Estimated by a model fitted to DFT

| Crystal | Symmetry | Case | Method | Remark | Result |
|---|---|---|---|---|---|
| α-alumina | - | interstitial F atom complexed with a Na atom occupying an Al lattice site | ML-predicted HSE06 | shallow levels aren't counted | transition level above valence band (-2/-3) 2.98 eV |
| 4H-silicon carbide | #186 | interstitial F atom complexed with an Al atom occupying a C lattice site | ML-estimated HSE06 | shallow levels aren't counted | transition level above valence band (-1/-2) 2.27 eV |
| m-zirconia | - | Nb atom occupying a Zr lattice site complexed with a Fe atom occupying a Zr lattice site | ML-predicted HSE06 | shallow levels aren't counted | transition level above valence band (+1/0) 1.07 eV |
| hafnium oxide (HfO2) | #29 | interstitial Cu atom complexed with a Sc atom occupying a Hf lattice site | ML-HSE06 | shallow levels aren't counted | transition level above valence band (-2/-4) 6.02 eV |